Estimated by a model fitted to DFT

compound & space group & system & functional & binding energy (positive if they attract) (O_Hf(+1) + v_O(+2) → O_Hf–v_O(+3)) [eV] \\
\hline
monoclinic HfO2 & P21/c & O monovacancy in the first coordination shell of O substituting for Hf & ML-estimated HSE06 & 0.79 \\